OSb (#166)
functional: ML-r2SCAN+rVV10
single-crystal elastic constant C12: 49 GPa

Ba<sub>4</sub>BeO<sub>15</sub>Sn<sub>5</sub> (#123)
functional: ML-r2SCAN shifted to the HSE06 gap
direct absorption coefficient at 589 nm: 0.0 per μm

Li<sub>4</sub>O<sub>8</sub>P<sub>2</sub>Pd (#139)
functional: ML-r2SCAN shifted to the HSE06 gap
predicted E<sub>onset</sub> − E<sub>g</sub>: 0.928 eV

Ca<sub>2</sub>O<sub>3</sub>Sr (#164), Li<sub>Ca</sub>, in the growth that favours it most
functional: ML-r2SCAN with HSE06 band edges
remark: further charges may be stable
E<sub>f</sub>(q = +1, E<sub>F</sub> = E<sub>VBM</sub>): 1.72 eV

lithium tetrachlorozincate (Li<sub>2</sub>ZnCl<sub>4</sub>) (#227)
functional: ML-r2SCAN shifted to the HSE06 gap
maximum theoretical PV efficiency for a 0.5-micrometer-thick absorber (direct absorption only): 0.0 %

AlHf2V2Ge3 (P63/mmc)
functional: ML-DFT-r2SCAN
largest atomic magnetic moment: 1.27 μB

AlGaN<sub>2</sub>(0001)–TaB<sub>2</sub> interface
functional: ML-r2SCAN with HSE06 band edges
remark: this method failed a lab check
φ<sub>Bp</sub>: 2.19 eV

Co<sub>2</sub>CuO<sub>8</sub>Sb<sub>2</sub> (#12)
functional: ML-r2SCAN+U
net magnetization: 0.000 μB/atom

C<sub>8</sub>H<sub>5</sub>MnO<sub>3</sub> (#14)
functional: ML-r2SCAN+rVV10 shifted to the HSE06 gap
predicted E<sub>onset</sub> − E<sub>g</sub>: 0.035 eV

CrO<sub>8</sub>OsP<sub>2</sub> (#12)
functional: ML-r2SCAN shifted to the HSE06 gap
RI (long-wavelength limit): 2.01

Mo<sub>2</sub>N<sub>3</sub>Ti<sub>2</sub> (#8)
functional: ML-DFT-r2SCAN
D(E<sub>F</sub>): 0.372 per eV per atom

AgAu<sub>5</sub>Sc<sub>2</sub> (#167)
functional: ML-DFT-r2SCAN
400–700 nm absorption cross section per volume of a sphere in water in the small-particle limit: 19.3 μm²/μm³

HgLiPt (#216)
functional: ML-DFT-r2SCAN
A<sub>U</sub>: 1.18

gadolinium oxynitrate (GdO(NO<sub>3</sub>)) (#39)
functional: ML-r2SCAN+U
net magnetization: 0.000 μB/atom

InAsSe (Pnma)
functional: ML-optB86b-vdW
net magnetization: 0.000 μB/atom

NH4Na5Zn4Sn5S17 (I-4m2)
functional: ML-r2SCAN + spin-orbit coupling
spin-orbit-induced spin splitting in the conduction band: 0.0 meV